Estimated by a model fitted to DFT

Formula	Space group	System	Functional	Remark	Result
InGaZnO4	P2/m	Sc on In's site next to interstitial O, an ordered alloy	ML-estimated HSE06 hybrid DFT	shallow levels aren't counted	(+/2+) charge transition level below the CBM 2.77 eV
h-boron nitride	P6_3/mmc	defect pair of a lanthanum-for-boron substitution and a fluorine-for-nitrogen substitution	estimated HSE06 hybrid DFT	shallow levels aren't counted	(+/2+) charge transition level above the VBM 2.21 eV
wurtzite aluminum nitride	P6_3mc	defect pair of a zirconium-for-aluminum substitution and a scandium-for-aluminum substitution	estimated HSE06 hybrid DFT	-	E_b (positive means attraction) for (Sc_Al–Zr_Al) (q = 0) formed from Sc_Al (q = 0) + Zr_Al (q = 0) 0.35 eV
alpha-quartz silica	-	defect pair of a zinc-for-silicon substitution and a sodium-for-silicon substitution	ML-HSE06 hybrid DFT	shallow levels aren't counted	(5-/4-) charge transition level above the VBM 5.18 eV